Estimates from a network trained on simulations for materials that may not exist

When C10H13BiI2O2 (C2/c) is calculated with ML-r2SCAN and r2SCAN+rVV10, the reflectivity below the band gap is 0.092.
When CsSrCl3 (Pm-3m) is calculated with ML-HSE06, the reflectivity below the band gap is 0.0499.
We ran ML-r2SCAN on BaSrTi2P4O16 (P-3m1) and found that its reflectivity below the band gap is 0.085.
When Ta4Te2O11 (P-1) is calculated with ML-HSE06, the reflectivity below the band gap is 0.154.
We ran ML-HSE06 on K3Ac2LuS6 (Imm2) and found that its reflectivity below the band gap is 0.118.
When Hf6Zn6BiN13 (P63/mcm) is calculated with ML-HSE06, the reflectivity below the band gap is 0.212.
When C6H8MnO4S2 (P21212) is calculated with ML-r2SCAN, the reflectivity below the band gap is 0.072.
We ran ML-HSE06 on NaHg2O2F (P6222) and found that its reflectivity below the band gap is 0.099.
When MgAl3SiP5 (C2221) is calculated with ML-r2SCAN+rVV10 and HSE06, the reflectivity below the band gap is 0.212.
When ThMo2O6 (Pnma) is calculated with ML-r2SCAN+U and HSE06, the reflectivity below the band gap is 0.183.
When RbNa2PS4 (P-421c) is calculated with ML-r2SCAN and r2SCAN+rVV10, the reflectivity below the band gap is 0.093.
We ran ML-r2SCAN on CuMg2GaPo4 (I-42m) and found that its reflectivity below the band gap is 0.276.
We ran ML-r2SCAN on Zn2GaTaN4 (Pmn21) and found that its reflectivity below the band gap is 0.176.
When Cu2CN2 (Fdd2) is calculated with ML-HSE06, the reflectivity below the band gap is 0.140.
When CsSr(CO3)F (P-6m2) is calculated with ML-HSE06, the reflectivity below the band gap is 0.0469.
When Ge4OF6 (P212121) is calculated with ML-r2SCAN, the reflectivity below the band gap is 0.073.
When SrCr2O4 (Cmcm) is calculated with ML-PBEsol+U, the reflectivity below the band gap is 0.163.
We ran ML-HSE06 on CdMoReO6 (P-421m) and found that its reflectivity below the band gap is 0.194.
We ran ML-r2SCAN on BeMgGe2As4 (I-4) and found that its reflectivity below the band gap is 0.291.
When TiNb4IrO14 (P1) is calculated with ML-r2SCAN, the reflectivity below the band gap is 0.198.
When Pb2ZrGeO6 (I4mm) is calculated with ML-HSE06, the reflectivity below the band gap is 0.155.
We ran ML-r2SCAN and r2SCAN+rVV10 on BaAg2SiSe3Te (P1) and found that its reflectivity below the band gap is 0.206.
When Zn4SnO5 (Pca21) is calculated with ML-r2SCAN, the reflectivity below the band gap is 0.138.
We ran ML-HSE06 on RaAgRhF6 (P312) and found that its reflectivity below the band gap is 0.0461.